Estimated by a model fitted to DFT

Crystal  System  Method  Complex binding energy (> 0 is attractive) for (Ca_In-Si_In)⁺ from Ca_In⁰ + Si_In⁺ [eV]
cubic In₂O₃  Si–Ca complex (Si_In–Ca_In)  ML-estimated HSE06 hybrid DFT  0.76